Values estimated by a neural network for possibly hypothetical materials (not calculations)

Calculations on t-ZrO$_{2}$(100) on a cubic TaN(100) substrate with ML-r2SCAN+rVV10 (remark: this method failed a lab check) yield a work of separation of 2.08 J/m². Calculations on IrLaLi$_{2}$H$_{8}$ (P$\bar{3}$) with ML-HSE yield a predicted band gap of 3.14 eV. Calculations on MnAgPO$_{4}$ (P$\bar{1}$) with ML-r2SCAN+U and HSE06 yield an electronic permittivity of 3.25. Calculations on a (100)-oriented Cu$_{6}$BaTe$_{6}$S surface (P2) with ML-r²SCAN yield a work function of 4.73 eV. With ML-HSE06, on the structure from r2SCAN+U, we obtain for CrRbF$_{4}$ (Pbcm) an electronic permittivity of 2.25. Calculations on interstitial H in BaLa2ZnO5 (I4/mcm) (in the growth that favours it most) with ML-r2SCAN with HSE06 band edges (remark: further charges may be stable) yield a formation energy with Fermi level in mid gap of 0.87 eV. Calculations on Sr4LiLa4Mn (I4/mmm) with ML-r²SCAN yield a plasma frequency of 1.78 eV. Calculations on AuTiHfN (Cmcm) with ML-PBEsol + spin-orbit coupling yield a resistivity at 300 K of 38.8 μΩ cm. Calculations on crystalline V$_{3}$Nb/a-Al$_{2}$O$_{3}$, interfacial oxygen 4.5 nm⁻² with ML-r²SCAN (remark: a learned potential made the glass; this method failed a lab check) yield an effective work function of 3.96 eV. With ML-r²SCAN, we obtain for PbTl/a-Al$_{2}$O$_{3}$ (remark: a learned potential made the glass) a unrelaxed work of separation of 0.25 J/m². With ML-r2SCAN+rVV10, we obtain for Ag$_{6}$Tl$_{3}$Rb$_{3}$Te$_{2}$S$_{4}$ (R$\bar{3}$) a hole mass of 0.85 m_e. Calculations on a film of a-TbNbO$_{4}$ on InGaAs$_{2}$ with ML-r2SCAN with hybrid band edges (remark: a learned potential made the glass; this method failed a lab check; 4f levels left out) yield an electron barrier of 2.02 eV.